| crystal | method | remark | work of interfacial separation per unit area [J/m^2] |
|---|---|---|---|
| Ta(110) in contact with delafossite-structured PdCoO2(01−11) | ML-r²SCAN+rVV10 | this method failed a lab check | 4.42 |